Estimates from a network trained on simulations for known or invented materials

Hf3Co7As2 in R-3m; ML-r²SCAN; bulk resistivity at room temperature: 90 uOhm cm
KCe3Tl2Si3S12 in P2_1, vacancy on the sulfur sublattice; ML-r2SCAN+rVV10 with HSE06 band edges (remark: further charges may be stable); charge-state transition level (+1/0) referenced to the VBM: 1.21 eV